Task: estimate the ML-DFT-r2SCAN result for K3Hg3H22C33O11F5 [P312, #149] (remark: without LO-TO splitting).
Answer: maximum zone-center phonon frequency (no LO-TO splitting) 3153 1/cm

Q: What does ML-r²SCAN+rVV10 give for Tm2MgTiO6 [P2_1/c, #14] (remark: without LO-TO splitting)?
A: The maximum zone-center phonon frequency (no LO-TO splitting) is 706 1/cm.